Estimates, from a fitted model

For each compound: ML-estimated Debye temperature [kelvin]; ML-estimated thermal conductivity [W/(cm K)]
Fe4AlLu, 374 0.142
BiGdS2O, 224 0.0192
Pd5Ni39Y3Ca3, 388 0.277
RuSnSrO, 265 0.062
Ni0.83Co0.17S2, 431 0.0426
Ga5Ni, 329 0.375
BiSn, 144 0.228
Co3Ag, 343 0.58
ReSi2Pb, 258 0.145
NdSi2Pd3, 297 0.131
Pb1.46Bi0.54Cu, 136 0.179
Y2SnAu2, 232 0.143
SnCu2SrS2Se2 [P3_221], 244 0.0091
Pr12HoB6, 204 0.072
MgHfIr, 234 0.149
Ni6Fe2Cs8Ge3O18, 259 0.0160